# Predictions of a model fitted to DFT for known or invented materials (not simulated directly)

a-Y0.58Mg0.42O1.29 was studied in ML-r2SCAN+rVV10 (remark: a learned potential made the glass), where its density equals 4.43 g/cm³.

Within ML-r2SCAN+rVV10, a-NaCaSrOxNy (Na:Ca:Sr = 54:31:15, O:N = 61:39) (remark: a learned potential made the glass) is found to have a density of 3.04 g/cm³.

a-SiAlYOxNy (Si:Al:Y = 50:35:15, O:N = 50:50) was studied in ML-r2SCAN+rVV10 (remark: a learned potential made the glass), where its density equals 3.38 g/cm³.

amorphous Al73Nb19Hf8 oxide was studied in ML-r2SCAN+rVV10 (remark: a learned potential made the glass), where its density equals 4.26 g/cm³.

a-Al0.68Ti0.32O1.66 was studied in ML-r2SCAN+rVV10 (remark: a learned potential made the glass), where its density equals 3.46 g/cm³.

Within ML-r2SCAN+rVV10, amorphous B31Al28Hf26Ge15 oxide (remark: a learned potential made the glass) is found to have a density of 4.92 g/cm³.

Within ML-r2SCAN+rVV10, a-Ga0.17Te0.68S0.15 (remark: a learned potential made the glass) is found to have a density of 5.22 g/cm³.

a-SiMgBOxNy (Si:Mg:B = 77:17:6, O:N = 21:79) was studied in ML-r2SCAN+rVV10 (remark: a learned potential made the glass), where its density equals 2.90 g/cm³.

Within ML-r2SCAN+rVV10, a-P0.61Ta0.16Zr0.14Nb0.09O2.43 (remark: a learned potential made the glass) is found to have a density of 3.84 g/cm³.

amorphous Fe74Ta17Mg9 was studied in ML-r2SCAN meta-GGA (remark: a learned potential made the glass), where its density equals 9.14 g/cm³.

a-Si0.37Zr0.3Hf0.25La0.08O1.96 was studied in ML-r2SCAN+rVV10 (remark: a learned potential made the glass), where its density equals 5.30 g/cm³.

Within ML-r2SCAN+rVV10, a-Sn0.38Al0.36In0.15Si0.11O1.745 (remark: a learned potential made the glass) is found to have a density of 5.15 g/cm³.

Within ML-r2SCAN meta-GGA, amorphous Fe0.7Ga0.12B0.18 alloy (remark: a learned potential made the glass) is found to have a density of 7.42 g/cm³.

a-Zr0.44La0.32Hf0.24O1.84 was studied in ML-r2SCAN+rVV10 (remark: a learned potential made the glass), where its density equals 6.64 g/cm³.

a-WOxNy (O:N = 70:30) was studied in ML-r2SCAN+rVV10 (remark: a learned potential made the glass), where its density equals 7.07 g/cm³.

Within ML-r2SCAN+rVV10, amorphous Ge49Na35H16 oxide (remark: a learned potential made the glass) is found to have a density of 3.67 g/cm³.

Within ML-r2SCAN+rVV10, a-Sr0.55P0.38Te0.07 (remark: a learned potential made the glass) is found to have a density of 3.88 g/cm³.

a-Ta0.63La0.27W0.1O2.28 was studied in ML-r2SCAN+rVV10 (remark: a learned potential made the glass), where its density equals 7.21 g/cm³.

a-Ge0.17Sb0.16Te0.48S0.19 was studied in ML-r2SCAN+rVV10 (remark: a learned potential made the glass), where its density equals 5.05 g/cm³.

Within ML-r2SCAN+rVV10, a-Ti0.62La0.24Nb0.14O1.95 (remark: a learned potential made the glass) is found to have a density of 4.76 g/cm³.

amorphous W0.79Ta0.15Co0.06 alloy was studied in ML-r2SCAN meta-GGA (remark: a learned potential made the glass), where its density equals 16.65 g/cm³.

amorphous Sr56Y23Hf21 oxide was studied in ML-r2SCAN+rVV10 (remark: a learned potential made the glass), where its density equals 5.55 g/cm³.

a-Bi0.62Nb0.26Ga0.08Al0.04O1.76 was studied in ML-r2SCAN+rVV10 (remark: a learned potential made the glass), where its density equals 7.14 g/cm³.

Within ML-r2SCAN+rVV10, amorphous Hf60Al25Ta15 oxide (remark: a learned potential made the glass) is found to have a density of 8.08 g/cm³.